# ML estimates for materials that may not exist (not calculations)

## Pm-3m VIr3(100) on Fd-3m N(100)
ML-r²SCAN+rVV10 with HSE06 band edges results
remark: this method failed a lab check
electron barrier height: 3.5 eV

## Mg3Sb2(0001) with a V2Se9(110) overlayer
ML-r²SCAN+rVV10 results
remark: this method failed a lab check
work of separation: 0.7 J m⁻²

## Sn (space group I41/amd, No. 141), dilute-limit Nb incorporation
ML-r²SCAN results
impurity solution energy relative to its pure element: 1.6 eV

## a-Al2O3-TiO2-Y2O3-SiO2 (molar ratio 26.2:42.8:11.7:19.3)
ML-r²SCAN results
remark: a learned potential made the glass
static relative permittivity: 14

## CsGa9B3N15 (space group Cm)
ML-r²SCANh results
static εr: 9

## Co1 Fe2 S4 (space group R3m, No. 160)
ML-HSE06 results
predicted energy gap: 0.0 eV

## GaPt/a-ZrO2 interface
ML-r²SCAN results
remark: a learned potential made the glass
rigid work of separation: 1.3 J m⁻²

## KTaO3/LaY0.5Al0.5O3 heterostructure, (001) orientation, at the in-plane lattice constant of SrTiO3
an ML model of a dielectric-dependent hybrid + SOC results
remark: this method failed a lab check
conduction band offset of LaAl0.5Y0.5O3 with respect to KTaO3: 3.1 eV

## B12 Pd2 Pt4 Zr9 (space group P-3m1, No. 164)
ML-r²SCAN results
formation energy from the elements: -0.9 eV per atom

## Mg3 Pb3 Ti2 (space group P63/mcm, No. 193), (11-22) surface
ML-r²SCAN results
WF: 3.9 eV

## Al4 Ni1 Rh3 (space group Im-3m, No. 229), (211) surface
ML-r²SCAN results
γ_surf: 2.1 J m⁻²

## As4 Ta5 (space group I4/m, No. 87), V_As^0 center, arsenic-rich environment
ML-r²SCAN results
defect formation energy: 3.7 eV

## Cs2PdBi2 (space group P1), at 300 K
ML-r²SCAN results
isotopically pure lattice thermal conductivity: 0.26 W/m·K

## N9 Nb2 Sc8 Y1 (space group Immm, No. 71)
ML-r²SCAN results
incompressibility: 204 GPa

## C2 Li1 O6 Sc1 (space group R-3, No. 148)
ML-r²SCAN results
effective mass of holes: 3 m_e

## WC(10-10)/MgO(100) contact, coincidence cell 2
ML-r²SCAN+rVV10 with HSE06 band edges results
remark: this method failed a lab check
electron barrier height: 4.6 eV

## Ga4 La3 Ni4 (space group I-43m, No. 217)
ML-r²SCAN, quasi-harmonic to first order results
r2SCAN-calculated average linear thermal expansivity at T = 300 K: 11 ppm/°C

## O8 Ti1 Zr3 (space group I-42m, No. 121), V_Zr center, under the most favorable growth conditions for the defect
ML-r²SCAN with HSE06 band edges results
remark: further charges may be stable
defect formation energy E^f for a mid-gap Fermi level: 2.6 eV

## SrSb2O6 (space group P-31m)
ML-HSE06 results
formation energy from the elements: -1.9 eV per atom

## La1 O3 Y1 (space group Pnma, No. 62), Zr_La center
ML-r²SCAN with HSE06 band edges results
remark: further charges may be stable
ε(0/-1) − Ev: 5.3 eV

## Hf2GaAl (space group P21/c), (001) surface
ML-r²SCAN results
γ_surf: 1.9 J m⁻²

## Ia-3 Lu2O3(100) on P-3m1 CaMg2N2(10-11), fit 3
ML-r²SCAN+rVV10 results
remark: this method failed a lab check
work of separation: 1.6 J m⁻²

## Cu1 In1 N4 Si1 Sn2 (space group C2, No. 5)
ML-r²SCAN+rVV10 results
formation energy from the elements: -0.2 eV per atom

## P-3m1 SrMg2Bi2(0001) on Aem2 Bi2TeO5(100)
ML-r²SCAN+rVV10 with HSE06 band edges results
valence band offset of SrMg2Bi2 with respect to Bi2TeO5: 3.3 eV